Estimated by a model fitted to DFT

Crystal; Symmetry; Case; Functional; Binding energy (positive if they attract) (Cl_C(0) + Cu_i(0) → Cl_C–Cu_i(0)) [eV]
C (carbon); Fd-3m, No. 227; complex formed by copper at an interstitial site and a chlorine substitutional; surrogate HSE06; 3.27